Values estimated by a neural network for known or invented materials (not simulated directly)

1. rhombohedral AlB₂Co₅Ti₂ (space group R3m, #160): ML-r2SCAN DOS at the Fermi level 0.292 per eV per atom
2. tetragonal P₄YZn₂ (space group I4/mmm, #139): ML-r2SCAN light transmittance τ_v of a 10 nm layer 47.4 %
3. SrPtPoO6 (space group P312): ML-r2SCAN hole density-of-states effective mass 8.3 mₑ
4. tetragonal Al₂CaIn₂ (space group P4/nmm, #129): ML-r2SCAN elastic stiffness constant C66 20.1 GPa
5. monoclinic MoRhTe₄ (space group Cm, #8): ML-r2SCAN+rVV10 v_m 1.83 km s⁻¹
6. orthorhombic NSe₃W₄ (space group Cmmm, #65): ML-r2SCAN energy width ΔE of the hyperbolic window 0.001 eV
7. tetragonal Ba₃BeSe₄ (space group P4/mmm, #123): ML-r2SCAN+rVV10 elastic stiffness constant C44 11.3 GPa
8. triclinic Al₂La (space group P1̄, #2): ML-r2SCAN E_coh 4.17 eV/atom